# Predictions of a model fitted to DFT for materials that may not exist

LaYPu₂O₇ in P4/m, tetragonal
functional: ML-r²SCAN+U
compression modulus: 158 GPa

AsOF3 in P21/m
functional: ML-r²SCAN+rVV10
compression modulus: 18.8 GPa

La₂TaGaNi₄Rh in I4̄m2, tetragonal
functional: ML-r²SCAN
compression modulus: 118 GPa

BaRh2In2 in R-3m
functional: ML-r²SCAN
compression modulus: 64 GPa